Approximate values from a learned model for known or invented materials (not first-principles results).

[ML-r2SCAN+D3] amorphous Ge12Si7Sb3S71Se7 (remark: a learned potential made the glass): estimated bandgap energy with band tails omitted = 2.26 eV
[ML-r2SCAN] 35.9La2O3·47.3SiO2·10.7Al2O3·6.1Ta2O5 glass (remark: a learned potential made the glass): estimated Eg including tail states = 4.38 eV
[ML-HSE06] amorphous Se18As8Te74 (remark: a learned potential made the glass): estimated bandgap energy with band tails omitted = 1.22 eV
[ML-HSE06] Sb24Te61S15 glass (remark: a learned potential made the glass): estimated bandgap energy with band tails omitted = 1.23 eV
[ML-r2SCAN+D3] amorphous Sb39As20Se41 (remark: a learned potential made the glass): estimated bandgap energy with band tails omitted = 1.26 eV
[ML-r2SCAN+D3] Si25S75 glass (remark: a learned potential made the glass): estimated bandgap energy with band tails omitted = 2.99 eV
[ML-HSE06] amorphous Si51La49 oxynitride with 39% N (remark: a learned potential made the glass): estimated Eg including tail states = 4.03 eV
[ML-r2SCAN+D3] Ge18As14Se59S9 glass (remark: a learned potential made the glass): estimated bandgap energy with band tails omitted = 1.84 eV